Provenance: each value below was estimated by a machine-learned model emulating the named method, and none was calculated or measured. Some random noise has been added.

Evaluating the binding energy (positive if they attract) (between neutral defects) for the (Fe_i + Na_i) complex in diamond cubic silicon (Fd-3m, #227) with ML-hybrid DFT (HSE06) gives 0.6 eV.
For the interstitial trapping energy (energy before capture minus energy after, neutral charge states throughout) of the Fe interstitial added to the dopant-decorated vacancy N4V in Si-I, ML-hybrid DFT (HSE06) yields 0.6 eV.
For the (Mo_Si + Sr_Si) complex in silicon-I, ML-hybrid DFT (HSE06) gives the binding energy (positive if they attract) (between neutral defects) as 2.6 eV.
Property: pairing energy for neutral pair from neutral constituents (positive = bound); system: La on Si's site next to vanadium on Ge's site in zinc-blende SiGe (F-43m, an ordered alloy); ML-hybrid DFT (HSE06) value: 3.4 eV.
In this work, the interstitial-to-cluster binding energy for α-Ge containing the Na_i defect attached to a vacant site bordered by four N in substitutional positions (remark: all defects neutral) at the ML-hybrid DFT (HSE06) level is 3.2 eV.
For the binding energy of the complex (positive means attraction) for neutral pair from neutral constituents for the Sr_Si-Pd_Ge complex in zinc-blende GeSi (F-43m, cubic, an ordered alloy), the ML-hybrid DFT (HSE06) value is 1.90 eV.
Here the interstitial trapping energy (energy before capture minus energy after, neutral charge states throughout) for a single Sn3V defect in Si with interstitial Co attached is given by ML-hybrid DFT (HSE06) as 2.0 eV.
The binding energy Eb (> 0 is attractive) for neutral defects that ML-hybrid DFT (HSE06) assigns to In replacing Ge neighboring Be replacing Ge (In_Ge–Be_Ge) in zinc blende Si0.5Ge0.5 (long-range-ordered alloy) is 0.40 eV.
According to ML-hybrid DFT (HSE06), the interstitial trapping energy for the S3V complex in silicon (Si) after capturing an interstitial Ta atom (remark: all defects neutral) equals 1.7 eV.
Q: What is the ML-hybrid DFT (HSE06) binding energy of the complex (neutral pair from neutral constituents, energy cost of separating the pair) for a H dopant on a Ge site next to a Zr interstitial defect in zinc-blende SiGe (ordered alloy)? A: 2.6 eV.
